# Machine-learning estimates for known or invented materials (not first-principles results)

1. non-crystalline Al0.55Mg0.18B0.17Y0.1O1.41: ML-r²SCAN with HSE06's shift (remark: a learned potential made the glass; this method failed a lab check) estimated band gap energy by the Tauc method 5.8 eV
2. amorphous Nb70Ti16Ta14 oxide: ML-r²SCAN with HSE06's shift (remark: a learned potential made the glass; this method failed a lab check) estimated band gap energy by the Tauc method 4.2 eV
3. amorphous Hf71Si20Sr9 oxide: ML-r²SCAN with HSE06's shift (remark: a learned potential made the glass; this method failed a lab check) estimated band gap energy by the Tauc method 5.7 eV
4. non-crystalline hafnium aluminum oxynitride (Hf0.8Al0.2O0.99N0.607): ML-r²SCAN with HSE06's shift (remark: a learned potential made the glass; this method failed a lab check) estimated band gap energy by the Tauc method 3.6 eV